Estimates, from a fitted model

Columns: ML-estimated hardness [GPa]; ML-estimated volume per atom [Å³ per atom]
SeNbRh0.06V0.94MoTc (Im-3m, No. 229) is 6.4 15.84
Ti2Co2Ge3O12 is 8.4 11.36
SrIn5CoNi3 is 4.55 19.04
AlBRu is 10.9 11.17
RhIrMnGa is 5.1 13.92
strontium fluoride SrF3 is 2.20 13.48
intermetallic Ti0.92Zr0.08 is 2.59 18.05
intermetallic TiNbIr is 9.2 15.93
zirconium aluminum silicide Zr5Al2.5Si0.5 (P63/mcm, No. 193) is 8.1 20.1
Er2Ir2Pt4Si is 6.6 16.55
intermetallic TaAl2 (P63/mmc, No. 194) is 7.9 15.95
intermetallic BaNi2 is 2.94 20.0
Ge2Nb2O is 7.0 15.49
BaGa2GeTe6 is 2.50 33.2
intermetallic CoMnRh is 3.26 13.15
europium dysprosium silver sulfide EuDyAgS3 is 1.94 22.9
B3Mo2 is 24.6 9.36
intermetallic ScPtRh3 is 3.48 14.94
lanthanum holmium niobium oxide La0.83Ho2.17NbO7 is 8.4 13.59
intermetallic V5Bi3 is 2.82 19.29
intermetallic Re7Zn3 is 5.6 14.67
CeB12 is 27.6 8.24
yttrium vanadium boride YVB4 is 22.0 9.98
KNbTe3 is 1.30 32.1